Surrogate-model predictions

zinc-blende GaAs (F-43m), F on As's site next to Mg on Ga's site | estimated HSE06 (remark: shallow levels aren't counted) | E(+1/0) - E<sub>VBM</sub> 0.95 eV